None of the values below was calculated or measured; each is a machine-learned estimate of what the named method would yield. Some random noise has been added.

The predicted work of adhesion (energy per area to part the interface into relaxed surfaces, leaving the impurity where the energy is lower) for the Cu(111)/Co2Si-type Ni2Si(210) boundary decorated with C at an areal density of 4.8 nm^-2 (remark: not checked against measurements), using ML-estimated r2SCAN, is 2.6 J/m2.
What does ML-estimated r2SCAN give for the interfacial work of separation of Au(001) on V-ended VB2(0001) (aluminium diboride structure) with F at 4.3 atoms per nm² trapped beneath the film (remark: not checked against measurements)? about 1.6 J/m2.
At the ML-estimated r2SCAN level, the interfacial work of separation (both surfaces relaxed, impurity retained by the one that binds it more strongly) for Y2SiO5(-111) (X2 oxyorthosilicate structure) coated with Co(0001), with 4.0 N atoms per square nanometre at the boundary (remark: not checked against measurements) is about 1.0 J/m².
ML-estimated r2SCAN | Mg(0001) on TiB(210) (FeB structure) with H at 6.4 atoms per nm² where the two meet (remark: not checked against measurements) | work of separation (relaxed separated slabs minus the joined interface, per unit area, with the impurity on its preferred side) | 1.6 J/m²
Evaluating the interfacial work of separation for the Au(111)/AlF3(01-12) (rhombohedral trifluoride structure) stack with 4.2 atoms of N per square nanometre between the layers (remark: this method failed a lab check: a work of adhesion's change between two substrates) with ML-estimated r2SCAN+rVV10 gives about 0.4 J/m2.
Turning to the interface between Ir(111) and B-ended aluminium diboride-type VB2(0001) containing Mg impurities at 1.1e15 cm⁻² (remark: this method has passed no lab check, and failed one on pairs that react), the ML-estimated r2SCAN+rVV10 work of separation amounts to 4.00 J/m².
Within the ML-estimated r2SCAN+rVV10 approximation, the work of separation for Sn(100) bonded to baddeleyite-type HfO2(001) with 9.5 atoms of Zr per square nanometre in between (remark: this method failed a lab check: a work of adhesion's change between two substrates) takes the value 2.4 J/m².
The work of separation (relaxed separated slabs minus the joined interface, per unit area, with the impurity on its preferred side) that ML-estimated r2SCAN+rVV10 assigns to the Mo(110)/Hf-ended SrHfO3(101) (orthorhombic perovskite structure) interface after the addition of 12.1 atoms/nm² of S (remark: this method failed a lab check: a work of adhesion's change between two substrates) is about 0.8 J/m².
Density functional theory with ML-estimated r2SCAN puts the work of adhesion (energy per area to part the interface into relaxed surfaces, leaving the impurity where the energy is lower) for the Au(111)/LaGaO3(010) (orthorhombic perovskite structure) interface after the addition of 11.6 atoms/nm² of S (remark: not checked against measurements) at 0.1 J/m2.
The predicted film-substrate work of separation (including relaxation, with the impurity remaining on the surface where it is more stable) for the CuPd(110)/tetragonal zirconia-type HfO2(101) interface with 10.0 atoms/nm² of Cl (remark: this method failed a lab check: a work of adhesion's change between two substrates), using ML-estimated r2SCAN+rVV10, is about 0.4 J/m2.
Using ML-estimated r2SCAN, we find that the work of separation (relaxed, with the impurity staying on whichever surface gives the lower energy) for Tl(0001) in contact with V-ended VB2(0001) (aluminium diboride structure) across an interface containing 0.43 ML of B (remark: not checked against measurements) is about 1.8 J/m².
According to ML-estimated r2SCAN+rVV10, the separation energy per unit area (after relaxation, impurity kept on the side that minimizes the energy) for rhombohedral trifluoride-type AlF3(10-10) coated with Rh(001), with Si at 12.5 atoms per nm² at the boundary (remark: this method failed a lab check: a work of adhesion's change between two substrates) equals about 0.4 J/m2.
